Machine-learning estimates, not calculations

A nitrogen–bromine defect pair (Nᵢ–Br_O) in anatase titanium dioxide was studied in estimated HSE06 hybrid DFT (remark: shallow levels aren't counted), where its ε(2+/3+) − Ev equals 2.02 eV.
Within surrogate HSE06 hybrid DFT, an yttrium–carbon defect pair (Y_La–C_O) in hexagonal lanthana (remark: shallow levels aren't counted) is found to have an ε(0/2+) − Ev of 3.08 eV.
A rhenium–molybdenum defect pair (Re_Si–Mo_Hf) in hafnium silicate (space group No. 141) was studied in estimated HSE06 hybrid DFT (remark: shallow levels aren't counted), where its ε(2+/3+) − Ev equals 2.36 eV.
A nitrogen–magnesium defect pair (Nᵢ–Mg_In) in IGZO (space group No. 10) (long-range-ordered alloy) was studied in ML-predicted HSE06 hybrid DFT (remark: shallow levels aren't counted), where its ε(0/+) − Ev equals 1.73 eV.
A phosphorus–beryllium defect pair (P_N–Be_Al) in w-aluminum nitride was studied in ML-HSE06 hybrid DFT (remark: shallow levels aren't counted), where its ε(0/+) − Ev equals 1.39 eV.
Within ML-HSE06 hybrid DFT, Li on Ga's site next to Na on Ga's site in wurtzite GaN (space group P63mc) (remark: shallow levels aren't counted) is found to have an ε(-/0) − Ev of 1.1 eV.
A cobalt–tungsten defect pair (Coᵢ–W_Al) in alpha-aluminum oxide was studied in surrogate HSE06 hybrid DFT (remark: shallow levels aren't counted), where its ε(2-/-) − Ev equals 7.09 eV.
Within estimated HSE06 hybrid DFT, a titanium–beryllium defect pair (Ti_Zr–Be_Zr) in baddeleyite (zirconium dioxide) (remark: shallow levels aren't counted) is found to have an ε(2+/3+) − Ev of 0.15 eV.
Within ML-estimated HSE06 hybrid DFT, B on Ti's site next to Sn on Sr's site in tetragonal SrTiO3 (space group I4/mcm) (remark: shallow levels aren't counted) is found to have an ε(-/+) − Ev of 2.67 eV.
Interstitial Fe next to interstitial Te in ZnTe (space group F-43m) was studied in ML-HSE06 hybrid DFT (remark: shallow levels aren't counted), where its ε(0/+) − Ev equals 0.88 eV.
Be on Zr's site next to Ti on Si's site in ZrSiO4 (space group I41/amd) was studied in ML-predicted HSE06 hybrid DFT (remark: shallow levels aren't counted), where its ε(2-/-) − Ev equals 1.39 eV.
S on O's site next to Si on Cu's site in Cu2O (space group Pn-3m) was studied in ML-predicted HSE06 hybrid DFT (remark: shallow levels aren't counted), where its ε(0/+) − Ev equals 1.42 eV.
A manganese–fluorine defect pair (Mnᵢ–F_C) in 4H-silicon carbide was studied in ML-HSE06 hybrid DFT (remark: shallow levels aren't counted), where its ε(0/+) − Ev equals 2.01 eV.
A chromium–lithium defect pair (Crᵢ–Li_Ga) in β-gallium(III) oxide (space group No. 12) was studied in ML-HSE06 hybrid DFT (remark: shallow levels aren't counted), where its ε(0/+) − Ev equals 2.16 eV.
Within surrogate HSE06 hybrid DFT, a tungsten–lanthanum defect pair (W_Zr–La_Hf) in HZO (space group No. 7) (long-range-ordered alloy) (remark: shallow levels aren't counted) is found to have an ε(5-/4-) − Ev of 5.48 eV.
A selenium–lithium defect pair (Se_N–Li_Si) in beta-silicon nitride was studied in estimated HSE06 hybrid DFT (remark: shallow levels aren't counted), where its ε(-/0) − Ev equals 1.81 eV.